| Formula | Symmetry | Method | Predicted band gap [eV] |
|---|---|---|---|
| Ag₄Al₂Ba₆Te₅As₄ | #14 | ML-HSE06+D3 | 1.61 |
| In₄Na₈O₁₁ | #86 | ML-HSE06 | 2.85 |
| MnCd₄SiAg₂Te₈ | #20 | ML-DD-RSH-CAM with spin-orbit coupling | 1.67 |
| Sr₄PN₄ | #2 | ML-HSE06 | 0.43 |